Machine-learning estimates for known or invented materials (not calculations)

With ML-r2SCAN, we obtain for K2RaSiSe4 [I222] an electronic contribution to the dielectric constant from r2SCAN of 4.19.